These calculated values have been blurred a little, so none is exact

Crystal  Symmetry  Case  Functional  Remark  Result
monoclinic HfO2  -  interstitial H atom and a single N interstitial side by side  approximate HSE06  H_i–N_i can rearrange into a lower defect; N_i can rearrange into a lower defect  pair binding energy (H_i(+1) + N_i(+2) → H_i–N_i(+3)) -0.53 eV
4H-SiC  -  nearest-neighbor pair of an extra, interstitial O atom and P replacing a Si atom  approximate HSE06  -  binding energy of the neutral pair 0.49 eV
diamond cubic Si  Fd-3m  Si interstitial as a nearest neighbour of one In atom in place of a host Si atom  approximate HSE06  -  binding energy (positive if they attract) (In_Si(-1) + Si_i(+2) → In_Si–Si_i(+1)) 1.67 eV